All values below are estimates from a machine-learned model of what the named method would give, not calculations or measurements. Some random noise has been added.

Surrogate r²SCAN+rVV10 predicts the work of separation for Cu(001) deposited over chlorine impurities at 1.1e15 cm⁻² on B-terminated TaB$_2$(0001) (remark: this method has passed no lab check, and failed one on pairs that react) to be 0.86 J m-2.
Next is the nearest-neighbour configuration of the chromium adatom and a single vanadium adatom in 1L-MoS$_2$, where surrogate hybrid DFT (HSE06) puts the binding energy (neutral pair relative to its separate neutral parts, positive if bound) at 3.37 eV.
Next is arsenic occupying one S site paired with the As_S substitutional defect at nearest-neighbour distance in 1L-MoS$_2$ (remark: all defects neutral), where surrogate hybrid DFT (HSE06) puts the binding energy at 0.7 eV.
The surrogate DFT (r2SCAN) prediction for the relaxed separation work (lower of the values for leaving the impurity on the film or on the substrate) of Cd(0001)/Al-terminated AlB$_2$(0001) with chromium at a dose of 1.1e15 cm^-2 between film and substrate (remark: not checked against measurements) is 2.10 J m-2.
According to surrogate DFT (r2SCAN), the dopant segregation energy (best interface site relative to the semiconductor interior, negative if the interface is preferred) for interstitial niobium at the interface that Si(111) forms with V$_3$Ge (remark: an idealized interface) equals -3.16 eV.
As for the S–Ta complex (S_i–Ta_i) in Si, the pairing energy (positive if bound) for neutral pair from neutral constituents with surrogate hybrid DFT (HSE06) comes out at about 0.7 eV.
Surrogate DFT (r2SCAN) solute segregation energy (energy with the dopant at its preferred interface site less that with it in the semiconductor) for an interstitial hafnium atom at the plane of contact between AuZn (relaxed from COD 1510322) and Ge(001) (remark: an idealized interface): about -2.4 eV.
The interstitial detachment energy (cost of moving the added interstitial far from the cluster, all species neutral) obtained with surrogate hybrid DFT (HSE06) for the Cr_i defect trapped by the dopant-decorated vacancy SbV in silicon (Si) is about 2.1 eV.
The film-substrate work of separation (including relaxation, with the impurity remaining on the surface where it is more stable) obtained with surrogate DFT (r2SCAN) for Cr(110) bonded to ZrN(110) with sulfur at an areal density of 11.3 nm^-2 in between (remark: not checked against measurements) is about 1.8 J m-2.
